Surrogate-model predictions

We ran ML-predicted r²SCAN+rVV10 on Ni3Se2(11-20) covered by ErSb(100) and found that its interfacial work of separation is 2 J m-2.

We ran ML-predicted r²SCAN+rVV10 on F-43m InAs(110) on Pm-3m CsAu(110) and found that its interfacial work of separation is 0.55 J m-2.

When CoSi2(110) covered by Nb4AlC3(0001) is calculated with ML-predicted r²SCAN+rVV10, the interfacial work of separation is 4.52 J m-2.

We ran ML-predicted r²SCAN+rVV10 on Sr3V2O8(0001) covered by As(0001) (remark: this method failed a lab check: work of separation) and found that its interfacial work of separation is 0.34 J m-2.

When Sc(0001) on N-ended TaN(10−12) (tungsten carbide structure) is calculated with ML-predicted r²SCAN+rVV10 (remark: this method has passed no lab check, and failed one on pairs that react), the interfacial work of separation is 4.18 J m-2.

When V(110) in contact with B-terminated Ta2B(001) (CuAl2 structure) is calculated with ML-predicted r²SCAN+rVV10 (remark: this method has passed no lab check, and failed one on pairs that react), the interfacial work of separation is 5.55 J m-2.

We ran ML-predicted r²SCAN+rVV10 on LaPt2(111) covered by FePd(001) and found that its interfacial work of separation is 3.02 J m-2.

When Ge2As2Te5(0001) covered by LaCu2(10-11) is calculated with ML-predicted r²SCAN+rVV10 (remark: this method failed a lab check: work of separation), the interfacial work of separation is 1.4 J m-2.